Surrogate-model predictions

- rhombohedral MgPSe$_3$(0001) deposited on rhombohedral NiBr$_2$(0001): ML-predicted r2SCAN+rVV10 ideal work of separation (W$_{sep}$) 0.26 J m-2
- tetragonal HfH$_2$(112) deposited on rhombohedral B(01$\bar{1}$2): ML-predicted r2SCAN+rVV10 (remark: this method failed a lab check: work of separation) ideal work of separation (W$_{sep}$) 3.21 J m-2
- tetragonal YB$_4$(001) deposited on hexagonal Cr$_2$AlC(0001): ML-predicted r2SCAN+rVV10 ideal work of separation (W$_{sep}$) 4.25 J m-2
- rutile-type IrO$_2$(100) deposited on bcc Cs(111): ML-predicted r2SCAN+rVV10 ideal work of separation (W$_{sep}$) 1.78 J m-2
- β-Ta$_2$N(10$\bar{1}$0) deposited on TaN(10$\bar{1}$0) (P$\bar{6}$2m): ML-predicted r2SCAN+rVV10 ideal work of separation (W$_{sep}$) 4.96 J m-2
- Rh(001) on CoSi2(110) (fluorite structure): ML-predicted r2SCAN+rVV10 (remark: this method has passed no lab check, and failed one on pairs that react) separation work 4.71 J m-2
- trigonal Ti$_2$O(0001) deposited on cubic SrCl$_2$(111): ML-predicted r2SCAN+rVV10 (remark: this method failed a lab check: work of separation) ideal work of separation (W$_{sep}$) 0.81 J m-2
- cubic CoSi$_2$(110) deposited on γ-Sr$_2$GeSe$_4$(010): ML-predicted r2SCAN+rVV10 (remark: this method failed a lab check: work of separation) ideal work of separation (W$_{sep}$) 0.96 J m-2
- P63/mmc Ti(10-10) on R-3 CaSnO3(01-12): ML-predicted r2SCAN+rVV10 (remark: this method failed a lab check: work of separation) ideal work of separation (W$_{sep}$) 3.47 J m-2
- P4/nmm SnO(001) on Fm-3m PbSe(111): ML-predicted r2SCAN+rVV10 ideal work of separation (W$_{sep}$) 0.29 J m-2
- L12 TmIn$_3$(100) deposited on full-Heusler Co$_2$FeSi(100): ML-predicted r2SCAN+rVV10 ideal work of separation (W$_{sep}$) 3.25 J m-2
- P63/mmc Ti2GaC(0001) on Pm-3m PdCu3(100): ML-predicted r2SCAN+rVV10 ideal work of separation (W$_{sep}$) 4.66 J m-2
- β-DyH$_2$(110) deposited on tetragonal Ta$_3$B$_2$(110): ML-predicted r2SCAN+rVV10 ideal work of separation (W$_{sep}$) 2.79 J m-2
- tetragonal PrOBr(001) deposited on PbFCl-type LaSF(001): ML-predicted r2SCAN+rVV10 ideal work of separation (W$_{sep}$) 0.69 J m-2
- P-3m1 Tm2O2S(01-11) on I4/m XeIF7(001): ML-predicted r2SCAN+rVV10 ideal work of separation (W$_{sep}$) 0.47 J m-2
- orthorhombic Cu$_2$GeTe$_3$(010) deposited on stannite-type Cu$_2$CdGeTe$_4$(001): ML-predicted r2SCAN+rVV10 (remark: this method failed a lab check: work of separation) ideal work of separation (W$_{sep}$) 0.36 J m-2